These calculated values have been blurred a little, so none is exact

{"compound": "cubic Y₂O₃", "space_group": "Ia3̄, No. 206", "system": "complex formed by a vacant O site and a Hf-for-Y substitution", "method": "approximate HSE06", "transition level above valence band (+2/+1) [eV]": 3.78}
{"compound": "monoclinic HfO₂", "space_group": "P2₁/c, No. 14", "system": "complex formed by a Ta-for-Hf substitution and a N-for-O substitution", "method": "approximate HSE06", "binding energy (positive if they attract) (N_O(-1) + Ta_Hf(0) → N_O–Ta_Hf(-1)) [eV]": 0.15}
{"compound": "zinc-blende GaAs", "system": "complex formed by a H interstitial defect and a Te-for-As substitution", "method": "approximate HSE06", "binding energy (positive if they attract) (Fermi level at the conduction band's bottom) [eV]": 0.47}
{"compound": "low quartz (SiO₂)", "system": "complex formed by a Ge-for-Si substitution and a B-for-Si substitution", "method": "approximate HSE06", "remark": "the host may rearrange around B_Si–Ge_Si(-3); some electrons of B_Si–Ge_Si(-3) may be the host's own; B_Si–Ge_Si(-3) may not be converged", "transition level above valence band (-1/-3) [eV]": 7.05}
{"compound": "corundum (Al₂O₃)", "system": "complex formed by a Hf-for-Al substitution and a Ge-for-Al substitution", "method": "approximate HSE06", "remark": "some electrons of Ge_Al–Hf_Al(-4) may be the host's own; Ge_Al–Hf_Al(-4) may not be converged; the host may rearrange around Ge_Al–Hf_Al(-4)", "transition level above valence band (-2/-4) [eV]": 8.22}
{"compound": "h-BN", "system": "complex formed by a Si-for-B substitution and a B-on-N antisite defect", "method": "approximate HSE06", "remark": "B_N–Si_B(-3) may not be converged", "binding energy (positive if they attract) (B_N(-2) + Si_B(-1) → B_N–Si_B(-3)) [eV]": 0.38}
{"compound": "diamond cubic Si", "space_group": "Fd3̄m, No. 227", "system": "N–vacancy pair", "method": "approximate HSE06", "binding energy (positive if they attract) (N_Si(0) + v_Si(0) → N_Si–v_Si(0)) [eV]": 2.75}
{"compound": "wurtzite ZnO", "system": "complex formed by an In-for-Zn substitution and an Ag-for-Zn substitution", "method": "approximate HSE06", "transition level above valence band (+1/0) [eV]": 0.36}